Estimates for ideal, clean interfaces

At the ML-r2SCAN+rVV10 level, P42/m PdS(101) on Fm-3m CaF2(110) shows a W$_{sep}$ of 0.5 J/m2.
According to ML-r2SCAN+rVV10, VIr$_3$ (111) [Pm$\bar{3}$m]/TaSi$_2$ (0001) [P6$_4$22] has a W$_{sep}$ of 5.5 J/m2.
According to ML-r2SCAN+rVV10, LaMg$_2$ (111) [Fd$\bar{3}$m]/MnBi (10$\bar{1}$0) [P6$_3$/mmc] has a W$_{sep}$ of 1.65 J/m2.
At the ML-r2SCAN+rVV10 level, I41/a CaWO4(112) on P42/mnm NiF2(100) shows a W$_{sep}$ of 0.8 J/m2.
According to ML-r2SCAN+rVV10, V$_3$Si (110) [Pm$\bar{3}$n]/SrTiO$_3$ (110) [Pm$\bar{3}$m] (remark: this method failed a lab check: work of separation) has a W$_{sep}$ of 2.58 J/m2.
At the ML-r2SCAN+rVV10 level, PrMg$_2$ (100) [Fd$\bar{3}$m]/PdCu$_3$ (111) [Pm$\bar{3}$m] shows a W$_{sep}$ of 2.71 J/m2.
According to ML-r2SCAN+rVV10, Mo$_5$Si$_3$ (100) [I4/mcm]/Ag$_2$O (100) [Pn$\bar{3}$m] (remark: this method failed a lab check: work of separation) has a W$_{sep}$ of 3.98 J/m2.
According to ML-r2SCAN+rVV10, LaRh$_2$ (100) [Fd$\bar{3}$m]/LaAlO$_3$ (100) [Pm$\bar{3}$m] (remark: this method failed a lab check: work of separation) has a W$_{sep}$ of 2.14 J/m2.
At the ML-r2SCAN+rVV10 level, Ca (111) on top of LiF (110) (remark: this method failed a lab check: a work of adhesion's change between two substrates) shows a W$_{sep}$ of 0.59 J/m2.
According to ML-r2SCAN+rVV10, AlGaN$_2$ (010) [Pmc2$_1$] [wurtzite (10-10)]/CaZn$_2$P$_2$ (10$\bar{1}$1) [P$\bar{3}$m1] has a W$_{sep}$ of 1.14 J/m2.
According to ML-r2SCAN+rVV10, Mo (100) [Im$\bar{3}$m]/PdSi (101) [Pnma] has a W$_{sep}$ of 4.13 J/m2.
According to ML-r2SCAN+rVV10, GaP (111)B [F$\bar{4}$3m]/CdF$_2$ (111) [Fm$\bar{3}$m] has a W$_{sep}$ of 0.85 J/m2.
At the ML-r2SCAN+rVV10 level, P-3m1 Ag2F(01-11) on R-3 CrGeTe3(0001) (remark: this method failed a lab check: work of separation) shows a W$_{sep}$ of 0.58 J/m2.
At the ML-r2SCAN+rVV10 level, YbHg (100) [Pm$\bar{3}$m]/HfTe$_2$ (0001) [P$\bar{3}$m1] shows a W$_{sep}$ of 1.52 J/m2.
According to ML-r2SCAN+rVV10, ScNiBi (110) [F$\bar{4}$3m]/GdScO$_3$ (100) [Pnma] has a W$_{sep}$ of 1.35 J/m2.
According to ML-r2SCAN+rVV10, BaSnO$_3$ (110) [Pm$\bar{3}$m]/Pr$_2$O$_2$Te (103) [I4/mmm] has a W$_{sep}$ of 1.48 J/m2.